Estimates, from a fitted model

For each compound: ML-estimated thermal conductivity [W/m·K]; ML-estimated enthalpy of formation from the elements [eV/atom]; ML-estimated volume per atom [Å^3]
YRhO3, 5.5, -2.50, 11.33
Er7Co2Te2, 1.17, -0.72, 24.9
BiAg3S3, 0.284, -0.21, 22.1
Cs0.7Rb0.3GaS2, 1.07, -1.29, 29.1
Rb3SSe3, 0.55, -0.99, 34.2
Al0.2In0.8As, 6.8, -0.36, 26.6
NbTe1.79S0.21, 1.70, -0.59, 25.7
BiNaRb6Te5Se12, 0.426, -0.69, 33.3
Ag0.89K0.11ZnF3, 1.65, -2.10, 12.72
S0.7Rh0.3, 7.0, -0.51, 15.80
Co25Eu6S27, 2.04, -0.87, 16.23
Cd2Si, 7.4, 0.02, 21.9
Sr0.99Co0.01O, 6.9, -3.04, 16.93
Be0.06Ca0.94Se, 5.7, -2.20, 25.5
Sc5Na3MgS10, 2.61, -1.99, 20.3
Yb2ZnAs2, 1.41, -1.11, 22.7
Os0.89Ru0.11 (P6_3/mmc), 92, -0.04, 13.93
Zn6Ta2Cs4Se8O29, 1.01, -1.65, 16.72
LaSiTe3, 0.72, -1.00, 32.1
TiK8P4 (Fd-3m), 1.16, -0.62, 32.3
LiLuW2O8, 3.05, -2.67, 11.79
Cr0.96Yb0.04NO3, 3.87, -1.14, 11.45
SnFe3ZnAs5, 2.04, -0.22, 16.89
InSiS0.15Te2.85, 0.62, -0.30, 30.6